VNi5Pt6 in Cmmm was studied in ML-r²SCAN, where its bare plasma frequency ωpl equals 4.55 eV.

Within ML-r²SCAN, Ca3CuSn3 in C2/m is found to have a bare plasma frequency ωpl of 2.61 eV.